Learned estimates of DFT results for real and hypothetical materials:

1. MgHfTa₂O₈ (space group Immm): ML-DD-r2SCANH with spin-orbit coupling predicted bandgap 5.5 eV
2. NaGaBiSb₃ (space group Pnma), sodium-on-bismuth antisite (Na_{Bi}): ML-r2SCAN with HSE06 band edges (remark: further charges may be stable) E(+/0) - E_VBM 0.1 eV
3. MgSi3 (space group Pbcm): ML-DFT-r2SCAN predicted bandgap 0.0 eV
4. Ba₂CoSi₁₀(105) surface (space group I4/mmm): ML-DFT-r2SCAN E_vac − E_F 3.6 eV
5. Bi₂OS₂ (space group P4/nmm): ML-r2SCAN and r2SCAN+rVV10 static relative permittivity 135
6. Si₀.₉₁Sr₀.₀₉O₁.₇₄₃N₀.₁₁₁ glass: ML-r2SCAN+rVV10 (remark: a learned potential made the glass) energy of formation -2.9 eV atom⁻¹
7. Bi(0001)/β-YF3-type YF₃(001) stack: ML-r2SCAN+rVV10 with HSE06 band edges n-type SBH 4.4 eV
8. As₂₂P₇₈ glass (at.%): ML-r2SCAN with HSE06's shift (remark: a learned potential made the glass; this method failed a lab check) predicted Tauc band gap 1.5 eV
9. Cs₂K₅UCr₂InSe₁₀ (space group C222), copper interstitial (Cuᵢ): an ML model of the study of a defect (r2SCAN+rVV10, against HSE06's band edges) (remark: further charges may be stable) E_form (mid-gap Fermi level, growth conditions favoring the defect) 0.8 eV
10. (ZrO₂)₀.₉₇₄(Al₂O₃)₀.₀₂₆ glass: ML-r2SCAN+rVV10 (remark: a learned potential made the glass) energy of formation -3.6 eV atom⁻¹
11. Co(0001)/olivine-type BeAl₂O₄(100) stack: ML-r2SCAN+rVV10 with HSE06 band edges n-type SBH 5.1 eV
12. (ZrO₂)₀.₄₉₄(Ta₂O₅)₀.₂₀₅(HfO₂)₀.₃₀₁ glass: ML-r2SCAN+rVV10 (remark: a learned potential made the glass) Young's modulus 124 GPa
13. Zr₅Mg₃C(0001) surface (space group P6₃/mcm): ML-DFT-r2SCAN E_vac − E_F 3.7 eV
14. monolayer BiOCl on RuO2(110): ML-r2SCAN+rVV10 with HSE06 band edges (remark: this method failed a lab check) n-type SBH 0.5 eV
15. GaSiAg₄Ge₂P₁₁ (space group R32): ML-DFT-r2SCAN static relative permittivity 17
16. Zn₇H₁₆N₂S (space group P2₁2₁2): ML-r2SCAN+rVV10 electron effective mass 0.5 m₀
17. thorium digermanide (space group Cmcm): ML-DFT-r2SCAN ΔE_f -0.7 eV atom⁻¹
18. Ta2FePtSn2 (space group I-42d), Sb on Sn's site, in the growth that favours it most: ML-r2SCAN with HSE06 band edges (remark: further charges may be stable) energy of defect formation with the Fermi level at the gap centre 0.3 eV
19. In₂Si₃Ge₃N₁₀ (space group P1): ML-DFT-r2SCAN predicted bandgap 2.6 eV
20. W₃Cr(001) surface (space group P4/nmm): ML-DFT-r2SCAN E_surf 3.4 J m⁻²
21. (Al₂O₃)₀.₃₉₅(Y₂O₃)₀.₃₆(SiO₂)₀.₁₂₃(TiO₂)₀.₁₂₃ glass: ML-DFT-HSE06 (remark: a learned potential made the glass) predicted electronic gap counting tail states 4.8 eV
22. (PbO)₀.₆(Al₂O₃)₀.₂₅(BaO)₀.₁₅ glass: ML-r2SCAN+rVV10 (remark: a learned potential made the glass) Young's modulus 44 GPa
23. Pd(111) contact to monolayer PbI₂: ML-r2SCAN+rVV10 with HSE06 band edges (remark: this method failed a lab check) n-type SBH 0.7 eV
24. ZrSi₂(001) on a BaSnO₃(110) substrate: ML-r2SCAN+rVV10 (remark: this method failed a lab check) work of separation per unit area 2.1 J m⁻²
25. YAg(110) on a Bi₂Te₂Se(0001) substrate: ML-r2SCAN+rVV10 (remark: this method failed a lab check) work of separation per unit area 1.5 J m⁻²
26. film of BaS₃(001) on orthorhombic SrZrO₃(010): ML-r2SCAN+rVV10 with HSE06 band edges valence band offset ΔE_v (positive if lower in SrZrO₃) 0.6 eV
27. TiN(001)/bismite-type Bi₂O₃(010) stack: ML-r2SCAN+rVV10 (remark: this method failed a lab check) interface separation energy 0.9 J m⁻²
28. Si₁₋ₓGeₓ (x = 0.96875)–AlAs heterointerface, pseudomorphic on Si₀.₄₃₇₅Ge₀.₅₆₂₅(001): ML-HSE06 + SOC (remark: this method failed a lab check) conduction band offset ΔE_c (positive if lower in Si₀.₀₃₁₂₅Ge₀.₉₆₈₇₅) -0.2 eV
29. CaB4O7 (space group Pmn21), Li on Ca's site: ML-r2SCAN with HSE06 band edges (remark: further charges may be stable) E(0/-) - E_VBM 1.7 eV
30. NiSi₂(110) contact to monolayer PdSe₂: ML-r2SCAN+rVV10 with HSE06 band edges (remark: this method failed a lab check) n-type SBH 1.0 eV
31. LiAg₂AsO₄ (space group P-42c): ML-DFT-HSE06 high-frequency dielectric constant 3.5
32. ReSiMn₃As₄ (space group P3m1): ML-DFT-r2SCAN bulk modulus B 81 GPa